ML-DFT-r2SCAN predicts that GaNVY2 (P4/mmm, no. 123) has a second-order elastic constant C33 of 251 GPa. ML-r2SCAN+U predicts that Cr4MnO16Sb2Ti (Cmmm, no. 65) has a second-order elastic constant C33 of 482 GPa. ML-DFT-r2SCAN predicts that Co14K2P9 (C2/m, no. 12) has a second-order elastic constant C33 of 208 GPa. ML-DFT-r2SCAN gives Al7Fe2Y3 (R-3m, no. 166) a second-order elastic constant C33 of 184 GPa. ML-DFT-r2SCAN gives Ag8Co3Na2Si3Sr4 (Pmm2, no. 25) a second-order elastic constant C33 of 77 GPa. ML-DFT-r2SCAN gives As2K6O11Rb2SnZn (P-1, no. 2) a second-order elastic constant C33 of 64 GPa. ML-r2SCAN+rVV10 predicts that BaSr4S5 (I4/mmm) has a second-order elastic constant C33 of 122 GPa. ML-DFT-r2SCAN predicts that Al2In3PtRhSc4 (P-4, no. 81) has a second-order elastic constant C33 of 136 GPa. ML-DFT-r2SCAN gives Cu2GaSn (P4_2/mmc, no. 131) a second-order elastic constant C33 of 142 GPa. ML-DFT-r2SCAN predicts that Ba5Ca3In25Sn2 (R-3m, no. 166) has a second-order elastic constant C33 of 59 GPa. ML-DFT-r2SCAN predicts that As4Au6ErPt (Imm2, no. 44) has a second-order elastic constant C33 of 146 GPa. ML-DFT-r2SCAN predicts that Cs2MoTeO7 (Ama2) has a second-order elastic constant C33 of 112 GPa. ML-DFT-r2SCAN gives Ca10Nb2Pt3Zn5 (P-4, no. 81) a second-order elastic constant C33 of 68 GPa. ML-DFT-r2SCAN gives La2Mo21NbPd9Ta3 (Cmcm, no. 63) a second-order elastic constant C33 of 318 GPa. ML-DFT-r2SCAN gives Al4AuGa3Y2 (P-4m2, no. 115) a second-order elastic constant C33 of 146 GPa. ML-DFT-r2SCAN predicts that As4Nb5Pd4 (I4/m, no. 87) has a second-order elastic constant C33 of 259 GPa. ML-DFT-r2SCAN gives N6ORe2Zn6 (R-3, no. 148) a second-order elastic constant C33 of 233 GPa. ML-DFT-r2SCAN gives Ga2NiV (P4/mmm, no. 123) a second-order elastic constant C33 of 197 GPa. ML-DFT-r2SCAN predicts that MgZr2 (P4/mmm, no. 123) has a second-order elastic constant C33 of 85 GPa. ML-r2SCAN+U predicts that CdFeF6 (P-1) has a second-order elastic constant C33 of 58 GPa. ML-r2SCAN+rVV10 predicts that BeNa2Se5Zn (Pccn, no. 56) has a second-order elastic constant C33 of 56 GPa. ML-DFT-r2SCAN gives Nb14Se5 (P-1, no. 2) a second-order elastic constant C33 of 249 GPa. ML-DFT-r2SCAN gives CaMgSi (P21/m) a second-order elastic constant C33 of 107 GPa. ML-DFT-r2SCAN gives SrMg2Cu2Ga2 (R-3m) a second-order elastic constant C33 of 87 GPa. ML-DFT-r2SCAN predicts that Rh3Y4Zn (P4/mmm, no. 123) has a second-order elastic constant C33 of 142 GPa. ML-DFT-r2SCAN predicts that Cu3Lu2NiSi4 (P-4m2, no. 115) has a second-order elastic constant C33 of 206 GPa. ML-DFT-r2SCAN gives Ca2NiCu3Si4 (P-4m2) a second-order elastic constant C33 of 163 GPa. ML-DFT-r2SCAN predicts that La5TaB4 (P4/m) has a second-order elastic constant C33 of 86 GPa. ML-DFT-r2SCAN predicts that Ge2Ir3La2MgPd2 (P-4m2, no. 115) has a second-order elastic constant C33 of 183 GPa. ML-DFT-r2SCAN predicts that Ni7Ir3 (C2/m) has a second-order elastic constant C33 of 390 GPa. ML-DFT-r2SCAN gives BaMnNNi3 (P6/mmm, no. 191) a second-order elastic constant C33 of 234 GPa. ML-r2SCAN+rVV10 gives AsLiNaO6Sb (R3, no. 146) a second-order elastic constant C33 of 106 GPa.